Estimates for ideal, clean interfaces

ML-estimated r²SCAN+rVV10 run on vanadium(110)/Al-terminated Nb₂AlC(0001) interface (remark: this method has passed no lab check, and failed one on pairs that react) finished: work of separation = 4.16 J/m²
ML-estimated r²SCAN+rVV10 run on potassium bromide (100) on a tin telluride (100) substrate finished: work of separation = 0.34 J/m²
ML-estimated r²SCAN+rVV10 run on platinum(111) on a titanium(III) oxide (0001) substrate finished: work of separation = 3.31 J/m²
ML-estimated r²SCAN+rVV10 run on R-3m BaSiF6(10-10) on I-42d SiO2(001) finished: work of separation = 0.78 J/m²
ML-estimated r²SCAN+rVV10 run on iron(II,III) oxide (111) on a sodium(110) substrate finished: work of separation = 1.76 J/m²
ML-estimated r²SCAN+rVV10 run on YGe₃(010) on a Ni₃Sn₄(001) substrate finished: work of separation = 2.16 J/m²
ML-estimated r²SCAN+rVV10 run on pentatantalum trisilicide (110) on a titanium cobalt antimonide (110) substrate (remark: this method failed a lab check: work of separation) finished: work of separation = 3.24 J/m²
ML-estimated r²SCAN+rVV10 run on titanium carbide (100) on a Ba₂Bi₂O₅(100) substrate (remark: this method failed a lab check: work of separation) finished: work of separation = 0.83 J/m²
ML-estimated r²SCAN+rVV10 run on MgAg(100) on a strontium molybdate (001) substrate (remark: this method failed a lab check: work of separation) finished: work of separation = 0.82 J/m²
ML-estimated r²SCAN+rVV10 run on YCuS₂(100) on a barium sulfide (100) substrate finished: work of separation = 0.49 J/m²
ML-estimated r²SCAN+rVV10 run on tantalum hemicarbide (01-11) on a molybdenum phosphide (0001) substrate finished: work of separation = 5.44 J/m²
ML-estimated r²SCAN+rVV10 run on SrCaSi(100) on a magnesium orthosilicate (100) substrate finished: work of separation = 1.4 J/m²
ML-estimated r²SCAN+rVV10 run on beryllium(0001) on a tantalum triselenide (10-1) substrate finished: work of separation = 0.38 J/m²
ML-estimated r²SCAN+rVV10 run on scandium antimonide (100) on a ThNi₂(0001) substrate finished: work of separation = 2.45 J/m²
ML-estimated r²SCAN+rVV10 run on aluminum diboride (10-11) on a palladium monogermanide (111) substrate finished: work of separation = 2.18 J/m²
ML-estimated r²SCAN+rVV10 run on I41md NbAs(001) on R-3m PtCoO2(01-12) finished: work of separation = 4.03 J/m²
ML-estimated r²SCAN+rVV10 run on YMg(100) on a magnesium sulfide (100) substrate (remark: this method failed a lab check: work of separation) finished: work of separation = 1.53 J/m²
ML-estimated r²SCAN+rVV10 run on Cmcm SrSn(001) on I4/mmm Pt2Si(100) finished: work of separation = 2.06 J/m²
ML-estimated r²SCAN+rVV10 run on zirconium tritelluride (10-1) on a bismuth(0001) substrate finished: work of separation = 0.42 J/m²
ML-estimated r²SCAN+rVV10 run on iridium oxide (100) on a Cu₂HgSiTe₄(001) substrate (remark: this method failed a lab check: work of separation) finished: work of separation = 1.39 J/m²
ML-estimated r²SCAN+rVV10 run on Ti₂AlN(0001) on a zinc metatitanate (0001) substrate (remark: this method failed a lab check: work of separation) finished: work of separation = 3 J/m²
ML-estimated r²SCAN+rVV10 run on Fm-3m Cu(111) on I-4 Ni3P(101) finished: work of separation = 3.26 J/m²
ML-estimated r²SCAN+rVV10 run on Pm-3m MgPd(100) on Pm-3m Ni3Ge(100) finished: work of separation = 3.49 J/m²
ML-estimated r²SCAN+rVV10 run on tin(110) on a tantalum monoboride (010) substrate finished: work of separation = 3.42 J/m²